compound  space group  case  theory  remark  result
RbLi4Tl3Ag8Se8  R-3m  -  ML-r2SCAN meta-GGA  -  formation energy -0.61 eV per atom
OPdSn  P$\bar{6}$2m, No. 189  neutral missing tin atom, under tin-rich conditions  ML-r2SCAN meta-GGA  -  formation energy 1.38 eV
Rh(111)/V-ended V$_{3}$Si(001)  -  -  ML-r2SCAN+rVV10  this method failed a lab check  work of separation 5.31 J/m²
Ca$_{6}$Sb$_{2}$S$_{3}$  R$\bar{3}$c, No. 167  300 K  ML-r2SCAN meta-GGA  -  isotopically pure lattice thermal conductivity 1.56 W/(m K)